Formula & Space group & Method & Shear modulus [GPa] \\
\hline
Pt$_{2}$Mn & Cmcm, orthorhombic & ML-r²SCAN & 79 \\